| Compound | Space group | Case | Functional | Defect formation energy [eV] |
|---|---|---|---|---|
| La4ZnSb2O10 | Pbcm | neutral La vacancy, La-rich | ML-r²SCAN | 10.35 |